Surrogate-model predictions

Within surrogate DFT-HSE06, Na on Ce's site next to a vacancy of Ce in ceria (CeO2) (space group Fm-3m) is found to have a pairing energy ((Na_Ce–V_Ce)^{-1} formed from Na_Ce^{-1} + V_Ce^{0}, energy released on pairing) of 1.21 eV. The zinc–beryllium complex (Zn_Si–Be_i) in beta-Si3N4 was studied in ML-estimated DFT-HSE06, where its pairing energy ((Zn_Si–Be_i)^{+1} formed from Zn_Si^{-1} + Be_i^{+2}, energy released on pairing) equals 2.21 eV. Within surrogate DFT-HSE06, the rhenium–silicon complex (Re_Ga–Si_Ga) in beta-Ga2O3 (space group C2/m, #12) (remark: shallow levels aren't counted) is found to have an E(+2/+1) - E_VBM of 3.27 eV. Within ML-estimated DFT-HSE06, Be on Ga's site next to interstitial Co in zinc-blende GaSb (space group F-43m) is found to have a pairing energy ((Be_Ga–Co_i)^{0} formed from Be_Ga^{-1} + Co_i^{+1}, energy released on pairing) of 0.39 eV. Within estimated DFT-HSE06, In on Al's site next to interstitial Cl in wurtzite AlN (space group P63mc) is found to have a pairing energy ((In_Al–Cl_i)^{0} formed from In_Al^{0} + Cl_i^{0}, energy released on pairing) of 0.16 eV. Within ML-estimated DFT-HSE06, the germanium–phosphorus complex (Ge_Hf–P_Hf) in monoclinic ZrHfO4 (space group Pc, #7) (an ordered alloy) is found to have a pairing energy ((Ge_Hf–P_Hf)^{+1} formed from Ge_Hf^{0} + P_Hf^{+1}, energy released on pairing) of 0.61 eV. The barium–indium complex (Ba_Ge–In_Ge) in diamond-cubic Ge was studied in surrogate DFT-HSE06, where its pairing energy ((Ba_Ge–In_Ge)^{-1} formed from Ba_Ge^{0} + In_Ge^{-1}, energy released on pairing) equals 0.71 eV. The fluorine–iron complex (F_O–Fe_i) in monoclinic HfO2 was studied in surrogate DFT-HSE06, where its pairing energy (Fermi level at the host's own trapped hole's level, energy released on pairing) equals -1.3 eV. Within ML-predicted DFT-HSE06, Cd on Y's site next to interstitial Cu in cubic Y2O3 (space group Ia-3) is found to have a pairing energy ((Cd_Y–Cu_i)^{+2} formed from Cd_Y^{0} + Cu_i^{+2}, energy released on pairing) of 1.02 eV. Be on Hf's site next to P on Si's site in HfSiO4 (space group I41/amd) was studied in ML-DFT-HSE06 (remark: shallow levels aren't counted), where its E_CBM - E(−1/−3) equals 1.06 eV. The gallium–manganese complex (Ga_Zn–Mn_i) in monoclinic ZnGaInO4 (space group P2/m, #10) (an ordered alloy) was studied in surrogate DFT-HSE06 (remark: shallow levels aren't counted), where its E(+2/+1) - E_VBM equals 2.23 eV. Within ML-DFT-HSE06, Si on Zr's site next to Sn on Zr's site in monoclinic ZrO2 (space group P21/c) is found to have a pairing energy ((Si_Zr–Sn_Zr)^{-2} formed from Si_Zr^{0} + Sn_Zr^{-2}, energy released on pairing) of 0.66 eV. The fluorine–tantalum complex (F_O–Ta_Be) in alpha-BeO was studied in ML-DFT-HSE06 (remark: shallow levels aren't counted), where its E(−2/−4) - E_VBM equals 9.12 eV. Within ML-predicted DFT-r2SCAN, F_i migration in 3C-SiC (space group F-43m, #216) (singly positive) is found to have a migration barrier of 2.4 eV. Within ML-estimated DFT-r2SCAN, Pt_i migration in zircon-type ZrSiO4 (space group I41/amd, #141) (net charge +4) is found to have a migration barrier of 1.17 eV. Interstitial Cu next to interstitial K in alpha-Al2O3 (space group R-3c) was studied in ML-DFT-HSE06, where its pairing energy (E_F = E_v + E_g/2, energy released on pairing) equals -0.13 eV. Within surrogate DFT-r2SCAN, As migration by the interstitial mechanism in Si2N2O (space group Cmc21) (orthorhombic, charge 0) is found to have a migration barrier of 0.82 eV. The hafnium–selenium complex (Hf_W–Se_S) in 2H-WS2 (space group P63/mmc, #194) was studied in ML-DFT-HSE06, where its pairing energy (E_F = E_v + E_g/2, energy released on pairing) equals -0.03 eV. Within ML-DFT-HSE06, the barium–vacancy complex (Ba_Si–V_O) in α-quartz SiO2 (space group P3221, #154) (remark: shallow levels aren't counted) is found to have an E(0/−1) - E_VBM of 4.86 eV. Within ML-DFT-r2SCAN, V_Rh-mediated P_Rh diffusion in fcc Rh (space group Fm-3m, #225) is found to have a migration barrier of 1.2 eV. C on Ga's site next to interstitial Cr in zinc-blende GaAs (space group F-43m) was studied in ML-DFT-HSE06 (remark: shallow levels aren't counted), where its E(+2/+1) - E_VBM equals 0.35 eV. The aluminum–lithium complex (Al_Ti–Li_i) in rutile TiO2 was studied in ML-predicted DFT-HSE06, where its pairing energy ((Al_Ti–Li_i)^{+1} formed from Al_Ti^{0} + Li_i^{+1}, energy released on pairing) equals 0.18 eV. The indium–manganese complex (In_Si–Mn_i) in Si-I was studied in ML-predicted DFT-HSE06 (remark: shallow levels aren't counted), where its E(+1/0) - E_VBM equals 0.84 eV. The carbon–lithium complex (C_Cd–Li_Cd) in zinc-blende CdTe (space group F-43m, #216) was studied in estimated DFT-HSE06, where its pairing energy ((C_Cd–Li_Cd)^{-1} formed from C_Cd^{0} + Li_Cd^{-1}, energy released on pairing) equals 0.18 eV.